# Machine-learning estimates for known or invented materials (not first-principles results)

Pm-3m NiAl(110) on a P4/nmm SmSF(001) substrate; ML-r2SCAN+rVV10 with HSE06 band edges (remark: this method failed a lab check; 4f levels left out); electron barrier: -0.21 eV
Fm-3m ScSe(100) on a Pmc21 ScAlN2(110) [wurtzite (10-10)] substrate, fit 4; ML-r2SCAN+rVV10 with HSE06 band edges (remark: this method failed a lab check); electron barrier: 1.18 eV
Fm-3m Al(100) on a Fd-3m ZnAl2O4(110) substrate; ML-r2SCAN+rVV10 with HSE06 band edges (remark: this method failed a lab check); electron barrier: 2.00 eV
Pm-3m PdCu3(100) on a P-4m2 AlInP2(112) [zincblende (110)] substrate; ML-r2SCAN+rVV10 with HSE06 band edges (remark: this method failed a lab check); electron barrier: 1.03 eV
P63/mcm Zr5Al3C(10-10) on a Fd-3m MgSc2S4(100) substrate, fit 2; ML-r2SCAN+rVV10 with HSE06 band edges (remark: this method failed a lab check); electron barrier: 0.12 eV
Im-3m Ta(110) on a R-3m Bi2Te3(0001) substrate; ML-r2SCAN+rVV10 with HSE06 band edges (remark: this method failed a lab check); electron barrier: -0.62 eV
Pm-3m RuAl(100) on an I-42m Cu2CdGeTe4(001) substrate; ML-r2SCAN+rVV10 with HSE06 band edges (remark: this method failed a lab check); electron barrier: 0.18 eV
P63/mmc Mg(0001) on a P42/mnm MgF2(100) substrate; ML-r2SCAN+rVV10 with HSE06 band edges (remark: this method failed a lab check); electron barrier: 2.00 eV
Fddd TiGe2(010) on a C2221 BaNb2O6(021) substrate; ML-r2SCAN+rVV10 with HSE06 band edges (remark: this method failed a lab check); electron barrier: 0.35 eV
Fm-3m VN(100) on a R3m Sb2TeSe2(0001) substrate; ML-r2SCAN+rVV10 with HSE06 band edges (remark: this method failed a lab check); electron barrier: -0.41 eV
Pm-3m TiRu(111) on a P-3m1 MgI2(0001) substrate; ML-r2SCAN+rVV10 with HSE06 band edges (remark: this method failed a lab check); electron barrier: 0.51 eV
Im-3m W(110) on P63/mmc LiO(0001); ML-r2SCAN+rVV10 with HSE06 band edges (remark: this method failed a lab check); electron barrier: 3.52 eV